Surrogate-model predictions

| Compound | Theory | Remark | Result |
|---|---|---|---|
| Er (10-11) deposited on LaBi (100) | estimated r²SCAN+rVV10 | - | work of separation per unit area 1.67 J/m² |
| Pt5Se4 (001) deposited on SrRuO3 (100) | estimated r²SCAN+rVV10 | - | work of separation per unit area 1.38 J/m² |
| Nb3Ge (100) deposited on ErAs (100) | estimated r²SCAN+rVV10 | - | work of separation per unit area 2.15 J/m² |
| I4/m Ta4N5(100) on Im-3m Mo(110) | estimated r²SCAN+rVV10 | - | work of separation per unit area 3.7 J/m² |
| Mo2C (010) deposited on In (101) | estimated r²SCAN+rVV10 | - | work of separation per unit area 2.63 J/m² |
| ZnSiO3 (110) deposited on RuSb2 (101) | estimated r²SCAN+rVV10 | - | work of separation per unit area 0.89 J/m² |
| Nb3B2 (111) deposited on Ta2N (0001) | estimated r²SCAN+rVV10 | - | work of separation per unit area 5.62 J/m² |
| Hf (0001) on a Li3PO4 (010) substrate | estimated r²SCAN+rVV10 | this method failed a lab check: a work of adhesion's change between two substrates | interface separation energy 0.84 J/m² |
| LaSn3 (110) deposited on RhTe (10-10) | estimated r²SCAN+rVV10 | - | work of separation per unit area 1.4 J/m² |
| Ir3Si4 (100) deposited on WC (10-10) | estimated r²SCAN+rVV10 | - | work of separation per unit area 3.41 J/m² |
| IrGe4 (0001) deposited on 4H SiC (0001)B | estimated r²SCAN+rVV10 | this method failed a lab check: work of separation | work of separation per unit area 3.44 J/m² |
| NdSe (100) deposited on FeSi (100) | estimated r²SCAN+rVV10 | this method failed a lab check: work of separation | work of separation per unit area 2.69 J/m² |